ML estimates for materials that may not exist.

| Formula | Symmetry | Case | Theory | Remark | Result |
|---|---|---|---|---|---|
| P63/mmc Mg(0001) on Fm-3m SrO(100) | - | - | ML-r2SCAN+rVV10 with HSE06 band edges | this method failed a lab check | electron barrier 1.2 eV |
| Pa2CoAl3 | P63/mmc, No. 194 | - | ML-DFT-PBEsol | - | estimated band gap 0.0 eV |
| Ca2TiO4 | P1, No. 1 | (001) surface plane, from the bulk band edges | ML-DFT-r2SCAN | - | ionization potential 4.8 eV |
| BaF2(111)/Sr3Ti2O7(001) junction | - | - | ML-r2SCAN+rVV10 with HSE06 band edges | - | valence offset (film less substrate) -4.0 eV |